# Approximate values from a learned model for known or invented materials

According to ML-DFT-PBEsol, the hafnium silicide Hf$_{3}$Si (P4$_{2}$/n, #86) has a room-temperature resistivity of 184 μΩ·cm.
At the ML-DFT-PBEsol level, Mn2TiS4 (C2/m) shows a room-temperature resistivity of 115 μΩ·cm.
At the ML-PBEsol + SOC level, intermetallic LiPtGa$_{2}$ (Fm-3m, #225) shows a room-temperature resistivity of 11.9 μΩ·cm.
According to ML-DFT-r2SCAN, CoPd2Se4 (Imma) has a room-temperature resistivity of 54 μΩ·cm.
According to ML-DFT-PBEsol, the ruthenium silicide Ru$_{3}$Si$_{4}$ (I4/mmm, #139) has a room-temperature resistivity of 16.1 μΩ·cm.
According to ML-DFT-r2SCAN, the lanthanum tungsten arsenide La$_{3}$WAs$_{4}$ (Pm-3m, #221) has a room-temperature resistivity of 88 μΩ·cm.
According to ML-DFT-r2SCAN, intermetallic AuZn$_{2}$ (P6$_{3}$/mmc, #194) has a room-temperature resistivity of 10.7 μΩ·cm.
According to ML-DFT-r2SCAN, CrGePO (P4/nmm) has a room-temperature resistivity of 34.4 μΩ·cm.
At the ML-DFT-r2SCAN level, the radium copper bismuth arsenide RaCu$_{2}$Bi$_{17}$As$_{4}$ (P-62m, #189) shows a room-temperature resistivity of 117 μΩ·cm.
At the ML-DFT-r2SCAN level, the strontium nickel phosphide Sr$_{2}$Ni$_{6}$P$_{5}$ (I4/mmm, #139) shows a room-temperature resistivity of 38.2 μΩ·cm.
According to ML-PBEsol + SOC, In3Se2S2 (C2/m) has a room-temperature resistivity of 51 μΩ·cm.
At the ML-PBEsol + SOC level, the yttrium hafnium nitride YHfN$_{2}$ (P4/mmm, #123) shows a room-temperature resistivity of 12.3 μΩ·cm.
At the ML-DFT-r2SCAN level, WMnFeGa (F-43m) shows a room-temperature resistivity of 35.1 μΩ·cm.
At the ML-DFT-PBEsol level, La2NiSb2 (P63/mmc) shows a room-temperature resistivity of 79 μΩ·cm.
According to ML-DFT-r2SCAN, the aluminum zinc silicide Al$_{3}$ZnSi$_{4}$ (P2$_{1}$/m, #11) has a room-temperature resistivity of 23.1 μΩ·cm.
At the ML-DFT-r2SCAN level, Mn2As (P-62m) shows a room-temperature resistivity of 72 μΩ·cm.